Estimated by a model fitted to DFT

P63/mmc NiAs(10-10) on P63/mmc Co(10-11) / surrogate r²SCAN+rVV10 / work of separation (WoS): 2.6 J/m²
AgMg(110) coating on MoN(101̄0) / surrogate r²SCAN+rVV10 (remark: this method has passed no lab check, and failed one on pairs that react) / interfacial cleavage energy: 2 J/m²
Ta₃AlC₂(0001)/Sn(100) interface / surrogate r²SCAN+rVV10 / work of separation (WoS): 3.2 J/m²
monoclinic MoTe₂(001)/Cu₂GeTe₃(101) interface / surrogate r²SCAN+rVV10 / work of separation (WoS): 0.5 J/m²
Mg(0001) coating on CeO₂(111) / surrogate r²SCAN+rVV10 (remark: this method failed a lab check: a work of adhesion's change between two substrates) / interfacial cleavage energy: 1.7 J/m²
Fe(110)/RbI(110) interface / surrogate r²SCAN+rVV10 (remark: this method failed a lab check: work of separation) / work of separation (WoS): 0.5 J/m²
RuSe₂(100)/NaRhO₂(101̄4) interface / surrogate r²SCAN+rVV10 / work of separation (WoS): 1.1 J/m²
K₂S₃(110)/CaH₂(011) interface / surrogate r²SCAN+rVV10 / work of separation (WoS): 0.5 J/m²
ZnAl₂S₄(111)/KSmS₂(0001) interface / surrogate r²SCAN+rVV10 / work of separation (WoS): 0.9 J/m²
P-4m2 CdZnTe2(001) [zincblende (100)] on Fm-3m PbSe(100) / surrogate r²SCAN+rVV10 / work of separation (WoS): 0.6 J/m²
LiGa(111)/SrPd₂(100) interface / surrogate r²SCAN+rVV10 / work of separation (WoS): 1.9 J/m²
Ti₃AlC(100)/TiSi₂(001) (Cmcm) interface / surrogate r²SCAN+rVV10 / work of separation (WoS): 3 J/m²
Cu₂WS₄(001)/SiS₂(010) interface / surrogate r²SCAN+rVV10 / work of separation (WoS): 0.3 J/m²
F-43m BeTe(100) on I-42m Ag2ZnSnS4(001) / surrogate r²SCAN+rVV10 / work of separation (WoS): 1.6 J/m²
ZrS₂(0001)/RbHgF₃(100) interface / surrogate r²SCAN+rVV10 / work of separation (WoS): 0.4 J/m²
W₅Si₃(101)/Mo₅Si₃(101) interface / surrogate r²SCAN+rVV10 / work of separation (WoS): 5.7 J/m²
NdZn(100)/TbZn(110) interface / surrogate r²SCAN+rVV10 / work of separation (WoS): 2.4 J/m²
ScAlN₂(010) [wurtzite (10-10)]/LiC(101) interface / surrogate r²SCAN+rVV10 / work of separation (WoS): 1.7 J/m²
LiBr(100)/CaCl₂(110) interface / surrogate r²SCAN+rVV10 / work of separation (WoS): 0.4 J/m²
Ru(101̄1)/Ir₄Si₅(001) interface / surrogate r²SCAN+rVV10 / work of separation (WoS): 4.2 J/m²
NiB(111)/Ta₂Si(101) interface / surrogate r²SCAN+rVV10 / work of separation (WoS): 4.3 J/m²
MnAs(101̄0)/A15 W(100) interface / surrogate r²SCAN+rVV10 / work of separation (WoS): 3.2 J/m²
NiSi₂(110)/ErMg(100) interface / surrogate r²SCAN+rVV10 / work of separation (WoS): 3.3 J/m²
HfSe₂(0001)/TaBO₄(100) interface / surrogate r²SCAN+rVV10 / work of separation (WoS): 0.3 J/m²